ML estimates for real and hypothetical materials (not simulated directly)

With ML-r2SCAN+rVV10, we obtain for the aluminum telluride Al2Te3 (Cc) an orientation-averaged linear expansion coefficient α(300 K) of 9.0 ×10⁻⁶ K⁻¹.
Calculations on RaMn2F6 (P-31m) with ML-r2SCAN+U (remark: without LO-TO splitting) yield a highest Γ-point phonon frequency of 413 cm-1.
Calculations on the hexagonal Tb (0001)/orthorhombic Si2N2O (110) contact with ML-r2SCAN+rVV10 with HSE06 band edges (remark: this method failed a lab check; 4f levels left out) yield a Schottky barrier to the conduction band of 2.99 eV.
With ML-r2SCAN with HSE06 band edges, we obtain for a cobalt atom occupying a magnesium lattice site (Co_{Mg}) in MgON2 (R-3m) (in the growth that favours it most) (remark: further charges may be stable) a defect formation energy at mid-gap of 1.14 eV.
Calculations on an interstitial lithium atom (Li_{i}) in AsS (Pbcn) (in the growth that favours it most) with ML-r2SCAN+rVV10 with HSE06 band edges (remark: further charges may be stable) yield a defect formation energy at mid-gap of 0.84 eV.
With ML-RPBE, we obtain for the Ti3ON (310) surface (Imm2) a RPBE-calculated nitrogen adsorption energy ΔE_N* of -3.01 eV.
Calculations on the Mg0.625Hg0.375Te/CdTe interface, coherently strained to (001)-oriented Hg0.3125Mg0.6875Te with ML-HSE06 + SOC (remark: this method failed a lab check) yield a conduction band offset of CdTe with respect to Hg0.375Mg0.625Te of 0.00 eV.
With ML-DFT-r2SCAN, we obtain for an amorphous SiO2/HfO2 gate stack with 50% In–50% Ta oxide dipole layer (remark: a learned potential made the glass; this method failed a lab check; the HfO2 is largely crystalline) a gate threshold voltage shift of -0.124 V.
With ML-DFT-r2SCAN, we obtain for Ti dissolved in Ir at 800 K a free energy of grain boundary segregation of -0.20 eV.
With ML-DFT-r2SCAN, we obtain for the neutral calcium vacancy (V_{Ca}) in Ca-Au-Bi compound Ca2Au3Bi (Pmm2) (Ca-rich) a ΔEf of 2.85 eV.
Calculations on the Ti2CSb (10-10) surface (P6_3/mmc) with ML-RPBE yield a RPBE-calculated hydrogen adsorption energy ΔE_H* of 0.01 eV.
Calculations on the silver vacancy (V_{Ag}) in AgBZrS4 (Imma) with ML-DFT-HSE06 (remark: further charges may be stable) yield an acceptor ionization energy (0/−) of 0.05 eV.
With ML-r2SCAN with HSE06's shift, we obtain for glassy 38.3Al2O3-43.8TiO2-18P2O5 (mol%) (remark: a learned potential made the glass; this method failed a lab check) an estimated Tauc band gap of 4.38 eV.
Calculations on C4H10Cl2N2NiO2 (P21/c) with ML-r2SCAN+rVV10 yield an estimated energy band gap of 2.64 eV.
Calculations on the gold rhodium silicide Au2Rh6Si3 (P-62m) with ML-DFT-r2SCAN yield a G of 54 GPa.
With ML-DFT-r2SCAN, we obtain for Dy9Lu3Ti4Pd12O48 (R-3) a hole mass of 6.8 m0.
Calculations on La7BiO12 (R-3) with ML-DFT-r2SCAN yield an orientation-averaged linear expansion coefficient α(300 K) of 7.5 ×10⁻⁶ K⁻¹.
Calculations on glassy 49.1TiO2-19.8Ta2O5-31.1GeO2 (mol%) with ML-r2SCAN+rVV10 (remark: a learned potential made the glass) yield a tensile modulus of 87 GPa.
Calculations on C2H4K2N2O5 (P21/c) with ML-DFT-HSE06 yield an estimated energy band gap of 4.57 eV.
Calculations on CaFe2O4-type SrIn2O4 (100) deposited on rhombohedral Al2O3 (01-12) with ML-r2SCAN+rVV10 with HSE06 band edges yield a valence band offset of SrIn2O4 with respect to Al2O3 of 0.25 eV.
Calculations on the β-Ga1.5Al0.5O3/β-Ga1.5In0.5O3 interface, coherently strained to (010)-oriented β-Al0.25Ga1.75O3 with an ML model of a dielectric-dependent hybrid + SOC (remark: this method failed a lab check) yield a conduction band offset of β-In0.5Ga1.5O3 with respect to β-Al0.5Ga1.5O3 of -1.01 eV.
With an ML model of a dielectric-dependent hybrid + SOC, we obtain for the SrHfO3/KNbO3 interface, coherently strained to (001)-oriented SrTiO3 (remark: this method failed a lab check) a valence band offset of SrHfO3 with respect to KNbO3 of -0.25 eV.
With ML-r2SCAN with HSE06's shift, we obtain for glassy Si0.39B0.25Al0.24La0.12O0.812N0.588 (remark: a learned potential made the glass; this method failed a lab check) an estimated Tauc band gap of 4.95 eV.
With ML-DFT-r2SCAN, we obtain for BaBr2F8 (I-4) a high-frequency dielectric constant ε∞ of 2.53.